Machine-learning estimates, not calculations

ML-HSE06 run on β-Ga2O3 in C2/m, Sn atom occupying a Ga site paired with a Cu interstitial finished: binding energy (positive if they attract) (Fermi level at mid-gap) = -0.37 eV
ML-HSE06 run on wurtzite ZnO, substitutional Zr on the Zn sublattice next to a H interstitial finished: binding energy (positive if they attract) (Zr_Zn(+2) + H_i(+1) + 2 e⁻ → Zr_Zn–H_i(+1)) = -0.37 eV